{"formula": "Na(LuF₄)F", "sg": "C2/c", "xc": "ML-HSE06", "electronic polarizability α_e [Å³ per formula unit]": 7.5}
{"formula": "PtS", "sg": "Imma", "xc": "ML-HSE06", "electronic polarizability α_e [Å³ per formula unit]": 7.0}
{"formula": "Zr₄Ti₄GaSb₁₀Pt₉", "sg": "Cm", "xc": "ML-HSE06", "electronic polarizability α_e [Å³ per formula unit]": 67}
{"formula": "La₂SnO₂Se₃", "sg": "Pc", "xc": "ML-HSE06", "electronic polarizability α_e [Å³ per formula unit]": 29.0}